Machine-learning estimates for materials that may not exist (not first-principles results):

* piemontite (Ca2MnAl2Si3O12(OH)): ML-r2SCAN+U mh* 15.9 m0
* SrIrF6 (Fm-3m): ML-r²SCAN mh* 10.9 m0
* NaAuPSe2S (C2/m): ML-r2SCAN+rVV10 mh* 0.83 m0
* NaCa2Sc4(CO3)4(OH)8Cl (P4/nmm): ML-r2SCAN+rVV10 mh* 6.3 m0